Q: What does ML-HSE06 hybrid DFT give for Be_B in Na2RbBO3 [Pmmn] (remark: further charges may be stable)?
A: The (0/-) charge transition level above the VBM is 1.50 eV.

Q: What does ML-r2SCAN with HSE06 band edges give for Cu_Zn in ZnSrPF [P4/nmm] (remark: further charges may be stable)?
A: The (0/-) charge transition level above the VBM is 0.26 eV.

Q: What does ML-r2SCAN with HSE06 band edges give for v_Nb in InNbO4 (indium orthoniobate) [P2/c] (remark: further charges may be stable)?
A: The (0/-) charge transition level above the VBM is 2.12 eV.

Q: What does ML-r2SCAN with HSE06 band edges give for N_O in ThOSe (thorium oxide selenide) [P4/nmm] (remark: further charges may be stable)?
A: The (0/-) charge transition level above the VBM is 0.00 eV.